According to ML-r²SCAN+rVV10 with HSE06 band edges, Fe on Mg's site in MgCd4S5 (space group I-4) (remark: further charges may be stable) has a transition level above valence band (+1/0) of 1.22 eV.
According to ML-HSE06, a F-on-O substitution (F(O)) in triclinic ordered Hf₀.₅Ti₀.₅O₂ (space group P1̄) (remark: further charges may be stable) has a transition level above valence band (+1/0) of 3.87 eV.
At the ML-r²SCAN+rVV10 with HSE06 band edges level, a Mg-on-Ag antisite (Mg(Ag)) in monoclinic GaMgAgSe₃ (space group Cm) (remark: further charges may be stable) shows a transition level above valence band (+1/0) of 1.27 eV.
According to ML-r²SCAN with HSE06 band edges, an O vacancy defect (Vac(O)) in cubic Al₄ZnCdO₈ (space group F4̄3m) (remark: further charges may be stable) has a transition level above valence band (+1/0) of 2.99 eV.